Learned estimates of DFT results

Calculations on ZrTiYNb glass (atomic ratio Zr:Ti:Y:Nb = 47:23:16:14) with ML-r²SCAN (remark: a learned potential made the glass) yield an average number of nearest neighbors per atom of 12.2.
Calculations on amorphous SiC:H (2 at.% Si, 80 at.% C and 18 at.% H, ρ = 2.087 g/cm³) with ML-r2SCAN+rVV10 (remark: a learned potential made the glass; the potential biases the coordination) yield an average number of nearest neighbors per atom of 3.2.
Calculations on amorphous Ge43Sb7As3Se47 with ML-r2SCAN+rVV10 (remark: a learned potential made the glass) yield an average number of nearest neighbors per atom of 3.0.
With ML-r2SCAN+rVV10, we obtain for amorphous C:H (80 at.% C and 20 at.% H, ρ = 1.805 g/cm³) (remark: a learned potential made the glass; the potential biases the coordination) an average number of nearest neighbors per atom of 3.1.
Calculations on amorphous Ni60Al26Ti9B5 with ML-r²SCAN (remark: a learned potential made the glass) yield an average number of nearest neighbors per atom of 12.2.
Calculations on amorphous SiC:H (6 at.% Si, 78 at.% C and 16 at.% H, ρ = 2.319 g/cm³) with ML-r2SCAN+rVV10 (remark: a learned potential made the glass; the potential biases the coordination) yield an average number of nearest neighbors per atom of 3.3.
With ML-r2SCAN+rVV10, we obtain for amorphous InAsSe (atomic ratio In:As:Se = 6:17:77) (remark: a learned potential made the glass) an average number of nearest neighbors per atom of 2.4.
With ML-r2SCAN+rVV10, we obtain for amorphous NbH (atomic ratio Nb:H = 66:34, ρ = 2.062 g/cm³) (remark: a learned potential made the glass; the potential biases the coordination) an average number of nearest neighbors per atom of 8.3.
With ML-r2SCAN+rVV10, we obtain for amorphous MoSiOH (atomic ratio Mo:Si:O:H = 22:12:7:59, ρ = 2.336 g/cm³) (remark: a learned potential made the glass; the potential biases the coordination) an average number of nearest neighbors per atom of 4.9.
Calculations on amorphous TiPbN (atomic ratio Ti:Pb:N = 57:40:3) with ML-r²SCAN (remark: a learned potential made the glass) yield an average number of nearest neighbors per atom of 10.3.
With ML-r2SCAN+rVV10, we obtain for amorphous MgSe (atomic ratio Mg:Se = 19:81) (remark: a learned potential made the glass) an average number of nearest neighbors per atom of 2.9.
With ML-r2SCAN+rVV10, we obtain for amorphous SiCN:H (41 at.% Si, 48 at.% C, 8 at.% N and 3 at.% H, ρ = 2.925 g/cm³) (remark: a learned potential made the glass; the potential biases the coordination) an average number of nearest neighbors per atom of 3.8.